CuGa2RhS5 [P21/m]
functional: ML-DFT-r2SCAN
bulk modulus B_0: 58 GPa

Rh5Zn2GaB2 [#127]
functional: ML-DFT-r2SCAN
bulk modulus B_0: 221 GPa

ordered W1.5Mo1.5Co2ZnN [#216]
functional: ML-DFT-PBEsol
bulk modulus B_0: 293 GPa

CaScZrN3 [#9]
functional: ML-DFT-PBEsol
bulk modulus B_0: 173 GPa